A fitted model's guesses for known or invented materials

At the ML-r2SCAN+rVV10 level, the (100) surface of Cu2CaSnTe2Se2 (C2) shows an E_vac − E_VBM of 4.99 eV.